ML estimates for known or invented materials (not first-principles results).

Calculations on orthorhombic Mg2Ag5Au in Pbam with ML-r2SCAN yield a shear modulus of 28.6 GPa.
With ML-r²SCAN+U, we obtain for monoclinic Mg2Ti3VO10 in Cm a shear modulus of 67 GPa.
With ML-r2SCAN, we obtain for triclinic CsInUO2(PO4)2 in P-1 a shear modulus of 19.0 GPa.
With ML-PBEsol, we obtain for triclinic Ni4Au in P-1 a shear modulus of 70 GPa.
Calculations on orthorhombic Sc3Cu4Ge3Te18 in C2221 with ML-r2SCAN yield a shear modulus of 15.0 GPa.
Calculations on trigonal Al4V5ZnO15 in P-3 with ML-r²SCAN+U yield a shear modulus of 95 GPa.
With ML-r2SCAN, we obtain for Sr3Ge2As4 in P-1 a shear modulus of 29.3 GPa.
Calculations on cubic La3Fe3Sb4 in I-43d with ML-r2SCAN yield a shear modulus of 35.1 GPa.